Estimates, from a fitted model

# ML-estimated linear thermal expansion coefficient [10⁻⁶ K⁻¹]; ML-estimated bulk modulus [GPa]; ML-estimated formation enthalpy [eV/atom]; ML-estimated Debye temperature [K]; ML-estimated volume per atom [Å³/atom]
SnAsHO3 = 19.7 28 -1.3 248 14.54
K3Ru2Br9 = 32.3 15 -1.1 130 30.1
Nb0.9Ta0.1B1.99 = 7.3 300 -0.74 809 8.99
Li3GaBi4O9 = 13.6 64 -1.6 292 14.00
Ce₃BI₅ = 22.0 23 -1.4 134 35.6
Ce₃N₄ = 10.2 130 -1.6 374 15.66
InCd2 = 29.7 48 -0.03 139 22.8
ordered RbTe₀.₅S₁.₅ = 32.3 14 -0.8 154 32.7